Values estimated by a neural network for materials that may not exist:

ML-r2SCAN+rVV10 run on Br6K2Mo (space group No. 12), (11-1) surface finished: surface energy γ = 0.19 J m⁻²
ML-r²SCAN run on Na6PdSn2 (space group No. 166), (01-15) surface finished: surface energy γ = 0.36 J m⁻²
ML-r²SCAN run on Ba2DyReO6 (space group Fm-3m), (111) surface finished: surface energy γ = 1.43 J m⁻²
ML-r²SCAN run on BNb5Ru4 (space group No. 11), (10-3) surface finished: surface energy γ = 2.53 J m⁻²
ML-r²SCAN run on hexagonal BaSe3Ti, (11-22) surface finished: surface energy γ = 0.34 J m⁻²
ML-r²SCAN run on Gd2AsO5 (space group P-1), (001) surface finished: surface energy γ = 0.68 J m⁻²
ML-r²SCAN run on Al2GaKP4Zn (space group No. 156), (10-12) surface finished: surface energy γ = 0.70 J m⁻²
ML-r²SCAN run on Mn2Zr (space group No. 194), (10-12) surface finished: surface energy γ = 2.04 J m⁻²
ML-r²SCAN run on Be4Ca3N6Zn2 (space group No. 140), (001) surface finished: surface energy γ = 1.29 J m⁻²
ML-r²SCAN run on O4RuTa (space group No. 65), (010) surface finished: surface energy γ = 0.98 J m⁻²
ML-r2SCAN+rVV10 run on In3Ir2Li3 (space group No. 160), (0001) surface finished: surface energy γ = 1.03 J m⁻²
ML-r²SCAN run on C3Mg2Si7 (space group No. 189), (21-31) surface finished: surface energy γ = 1.43 J m⁻²
ML-PBEsol run on Ir2La (space group No. 63), (100) surface finished: surface energy γ = 1.81 J m⁻²
ML-r2SCAN+rVV10 run on F7HfSm (space group No. 4), (100) surface finished: surface energy γ = 0.51 J m⁻²
ML-r²SCAN run on HfBa8Si7Sb16 (space group I-4), (114) surface finished: surface energy γ = 0.47 J m⁻²
ML-r²SCAN run on AlMo3O36Sc17 (space group No. 1), (010) surface finished: surface energy γ = 1.10 J m⁻²